Within ML-HSE06, V₂PbSrLi₂O₈ in P-4 is found to have an ε_inf of 3.75.
LiY2TeH7 in P63/mmc was studied in ML-HSE06, where its ε_inf equals 6.35.
Within ML-r2SCAN, ZnS₂O₆F₂ in P-3 is found to have an ε_inf of 2.30.
Within ML-r2SCAN, MoSr₃N₄ in Pmn2₁ is found to have an ε_inf of 4.87.
Mn₅Sr₃Ba₂B₅O₃₀ in P4/mmm was studied in ML-HSE06, where its ε_inf equals 4.09.
Ba2Ge2TeSe3 in Imm2 was studied in ML-r2SCAN, where its ε_inf equals 10.1.
Within ML-HSE06, on the structure from r²SCAN+U, copper titanate (CuTiO₃) in C2/m is found to have an ε_inf of 5.01.
TaCu₂RbS₄ in Ama2 was studied in ML-r²SCAN and r²SCAN+rVV10, where its ε_inf equals 4.67.